Surrogate-model predictions

monoclinic Ga2O3 in No. 12, vanadium diffusing interstitially, β-phase, +5 charge state by surrogate DFT (r2SCAN) → migration barrier 1.13 eV